A fitted model's guesses for known or invented materials (not calculations)

At the ML-GW (G₀W₀@r2SCAN) level, GdCl3·6H2O (space group P2/c) shows an estimated band gap of 8.88 eV.

At the ML-HSE level, MnGaAlSe4 (manganese gallium aluminum selenide) (space group I-4, tetragonal) shows an estimated band gap of 3.07 eV.